Machine-learning estimates, not calculations

Formula & Method & Remark & Interfacial work of separation [J m-2] \\
\hline
Zn(0001)–WB(110) (α-MoB type) interface & ML-estimated r2SCAN+rVV10 & this method has passed no lab check, and failed one on pairs that react & 2.14 \\
C2/m Zn2V2O7(021) on Cmcm InI(001) & ML-estimated r2SCAN+rVV10 & - & 0.44 \\
Nb(110)–TiSi2(111) (C49 structure) interface & ML-estimated r2SCAN+rVV10 & this method has passed no lab check, and failed one on pairs that react & 3.67 \\
TiW(100) [Fd-3m] [bcc (100)]/Bi4Se3(0001) [R-3m] junction & ML-estimated r2SCAN+rVV10 & - & 2.66 \\
Nb3S4(10-10) [P6_3/m]/MgSe2(100) [Pa-3] junction & ML-estimated r2SCAN+rVV10 & this method failed a lab check: work of separation & 1.43 \\
Cmc21 K2Se3(100) on F-43m ZnTe(110) & ML-estimated r2SCAN+rVV10 & - & 0.57 \\
LaCd(100) [Pm-3m]/SrS(100) [Fm-3m] junction & ML-estimated r2SCAN+rVV10 & this method failed a lab check: work of separation & 0.78 \\
Pd(100) [Fm-3m]/Ir2Si(100) [Pnma] junction & ML-estimated r2SCAN+rVV10 & - & 3.9 \\